Output of a DFT surrogate for real and hypothetical materials

Calculations on N_i in C16H17N (P213) (growth conditions giving the lowest defect formation energy) with ML-r2SCAN with HSE06 band edges (remark: further charges may be stable) yield a defect formation energy ΔHD,q (q = +1, EF = EV) of 2.13 eV.

Calculations on F on O's site in InPO4 (Cmcm) (in the growth that favours it most) with ML-r2SCAN with HSE06 band edges (remark: further charges may be stable) yield a defect formation energy ΔHD,q (q = +1, EF = EV) of -2.39 eV.